BaZnSnSe4 (space group P4/nbm); ML-DFT-r2SCAN (remark: without LO-TO splitting); highest phonon wavenumber at q = 0 (without LO–TO splitting) 264 cm^-1
Be3Ti2O5(OH)4 (space group P31m); ML-r²SCAN+rVV10 (remark: without LO-TO splitting); highest phonon wavenumber at q = 0 (without LO–TO splitting) 3502 cm^-1
CCa$_2$HfN$_4$ (space group P$\bar{3}$m1, No. 164); ML-DFT-r2SCAN (remark: without LO-TO splitting); highest phonon wavenumber at q = 0 (without LO–TO splitting) 2228 cm^-1
AsBaNa (space group F$\bar{4}$3m, No. 216); ML-r²SCAN+rVV10 (remark: without LO-TO splitting); highest phonon wavenumber at q = 0 (without LO–TO splitting) 142 cm^-1
Gd$_3$O$_{12}$Sb$_5$ (space group I$\bar{4}$3m, No. 217); ML-DFT-r2SCAN (remark: without LO-TO splitting); highest phonon wavenumber at q = 0 (without LO–TO splitting) 701 cm^-1
AgK$_2$Sb (space group Cmcm, No. 63); ML-r²SCAN+rVV10 (remark: without LO-TO splitting); highest phonon wavenumber at q = 0 (without LO–TO splitting) 191 cm^-1
NbNaTe₃ (space group Pc); ML-DFT-r2SCAN (remark: without LO-TO splitting); highest phonon wavenumber at q = 0 (without LO–TO splitting) 251 cm^-1
Cs$_4$O$_{30}$PtV$_{11}$ (space group P3m1, No. 156); ML-r²SCAN+U (remark: without LO-TO splitting); highest phonon wavenumber at q = 0 (without LO–TO splitting) 1038 cm^-1
NaNdSe$_2$ (space group R$\bar{3}$m, No. 166); ML-r²SCAN+rVV10 (remark: without LO-TO splitting); highest phonon wavenumber at q = 0 (without LO–TO splitting) 189 cm^-1
La2HfRuO6 (space group P21/c); ML-DFT-r2SCAN (remark: without LO-TO splitting); highest phonon wavenumber at q = 0 (without LO–TO splitting) 684 cm^-1
Ge$_3$LiP$_3$ (space group Amm2, No. 38); ML-DFT-r2SCAN (remark: without LO-TO splitting); highest phonon wavenumber at q = 0 (without LO–TO splitting) 415 cm^-1
barium carbonate (BaCO$_3$) (space group P321, No. 150); ML-DFT-r2SCAN (remark: without LO-TO splitting); highest phonon wavenumber at q = 0 (without LO–TO splitting) 1485 cm^-1
HgSSe$_3$Zn$_3$ (space group R3m, No. 160); ML-DFT-r2SCAN (remark: without LO-TO splitting); highest phonon wavenumber at q = 0 (without LO–TO splitting) 301 cm^-1
Br$_6$H$_3$K$_2$Na (space group I4/mcm, No. 140); ML-r²SCANh (remark: without LO-TO splitting); highest phonon wavenumber at q = 0 (without LO–TO splitting) 1382 cm^-1
BrF$_2$Nd (space group P2$_1$/m, No. 11); ML-DFT-r2SCAN (remark: without LO-TO splitting); highest phonon wavenumber at q = 0 (without LO–TO splitting) 404 cm^-1
ordered Hg$_{0.125}$Cd$_{0.875}$Te (space group F$\bar{4}$3m, No. 216); ML-r²SCAN+rVV10 (remark: without LO-TO splitting); highest phonon wavenumber at q = 0 (without LO–TO splitting) 153 cm^-1
BaO$_4$PbRa (space group P$\bar{1}$, No. 2); ML-r²SCAN0 (remark: without LO-TO splitting); highest phonon wavenumber at q = 0 (without LO–TO splitting) 627 cm^-1
LiMgSb (space group Pna21); ML-DFT-r2SCAN (remark: without LO-TO splitting); highest phonon wavenumber at q = 0 (without LO–TO splitting) 327 cm^-1
Co$_2$F$_{18}$Fe$_3$K$_3$Mn (space group P$\bar{1}$, No. 2); ML-r²SCAN+U (remark: without LO-TO splitting); highest phonon wavenumber at q = 0 (without LO–TO splitting) 584 cm^-1
Al$_2$O$_4$V (space group Imma, No. 74); ML-r²SCAN+U (remark: without LO-TO splitting); highest phonon wavenumber at q = 0 (without LO–TO splitting) 785 cm^-1
strontium tantalum oxynitride (SrTaO$_2$N) (space group Cc, No. 9); ML-DFT-r2SCAN (remark: without LO-TO splitting); highest phonon wavenumber at q = 0 (without LO–TO splitting) 983 cm^-1
Cs2Sc2Co2SbTe2Se2 (space group Pnma); ML-DFT-r2SCAN (remark: without LO-TO splitting); highest phonon wavenumber at q = 0 (without LO–TO splitting) 282 cm^-1
Ga$_2$P$_4$Sr$_3$ (space group C2/c, No. 15); ML-r²SCAN+rVV10 (remark: without LO-TO splitting); highest phonon wavenumber at q = 0 (without LO–TO splitting) 344 cm^-1
Be$_2$Mg$_2$S$_3$Se (space group Cm, No. 8); ML-DFT-r2SCAN (remark: without LO-TO splitting); highest phonon wavenumber at q = 0 (without LO–TO splitting) 538 cm^-1
Co$_2$FrNa$_7$O$_6$ (space group C2/m, No. 12); ML-r²SCAN+U (remark: without LO-TO splitting); highest phonon wavenumber at q = 0 (without LO–TO splitting) 644 cm^-1
Ga$_4$HRbSiZn (space group P2$_1$2$_1$2$_1$, No. 19); ML-DFT-r2SCAN (remark: without LO-TO splitting); highest phonon wavenumber at q = 0 (without LO–TO splitting) 1127 cm^-1
F$_5$KOP (space group P$\bar{1}$, No. 2); ML-DFT-r2SCAN (remark: without LO-TO splitting); highest phonon wavenumber at q = 0 (without LO–TO splitting) 1159 cm^-1
BaK$_3$MgSb$_8$Sr (space group C2/c, No. 15); ML-DFT-r2SCAN (remark: without LO-TO splitting); highest phonon wavenumber at q = 0 (without LO–TO splitting) 213 cm^-1
CrF$_5$Sr (space group C2/c, No. 15); ML-r²SCAN+U (remark: without LO-TO splitting); highest phonon wavenumber at q = 0 (without LO–TO splitting) 619 cm^-1
B$_2$Cs$_4$F$_{12}$KNa (space group R$\bar{3}$m, No. 166); ML-DFT-r2SCAN (remark: without LO-TO splitting); highest phonon wavenumber at q = 0 (without LO–TO splitting) 980 cm^-1
N$_5$NbTi$_4$ (space group I4/mmm, No. 139); ML-DFT-r2SCAN (remark: without LO-TO splitting); highest phonon wavenumber at q = 0 (without LO–TO splitting) 595 cm^-1
Mg$_7$O$_{16}$Si$_4$Sn (space group P$\bar{1}$, No. 2); ML-r²SCAN+U (remark: without LO-TO splitting); highest phonon wavenumber at q = 0 (without LO–TO splitting) 1027 cm^-1